# Approximate values from a learned model (not first-principles results)

ML-r2SCAN meta-GGA run on Hf2Be3Si (331) (space group P4_332, No. 212) finished: surface energy = 2.27 J/m²